Estimates, from a fitted model

ML-estimated total thermal conductivity [W/(cm K)]
ErGa₃Ca₄O₁₀ is 0.0258
KHo(WO₄)₂ is 0.0289
SnNaS₂ is 0.0301
Y2W5O13 is 0.0448
Sr₃Al₄Ge₂O₁₃ is 0.0241
Sn₁.₀₀₇SeS is 0.0395
Hf₀.₂Zr₀.₈O₂ is 0.0399
K0.2Na0.8Cl is 0.0381
Na₅Al₂Se₆ is 0.0101
BaH₄SO₆ is 0.0108
NbPtS₂ is 0.099
SrGa2GeTe6 is 0.0064
VO3 is 0.0429
Fe₁.₀₂Te₀.₉₃Se₀.₀₇ is 0.0254
Sr₄GdB₃O₁₀ is 0.0153
Li₀.₀₂Cu₀.₉₈SbS₂ is 0.0137
Mn₀.₉₇Fe₀.₀₁₅Al₀.₀₀₅Mg₀.₀₀₅CO₃ is 0.0449
Sn₁.₇Ge₀.₃Bi₂Te₅ is 0.0055
Ge₀.₅Y₀.₅O₁.₉₂₆ is 0.060
Ca0.99Mg0.01CO3 is 0.0231
Cs3Li17Se10 is 0.0193
In₄S₃ (Pnnm, No. 58) is 0.0105
Cs₃YbAs₂ is 0.0073
K₂HfTeO₆ is 0.061
ZnGeAsP is 0.097
iodine(III) fluoride is 0.0114
Sb₂MnS₆ is 0.0203
O₃SeZn₄ is 0.076
CrSeS₄ is 0.0302
Pt₃C is 0.153
TiIrSn is 0.094
Rb₂BaSr₂SiAs₄ is 0.0079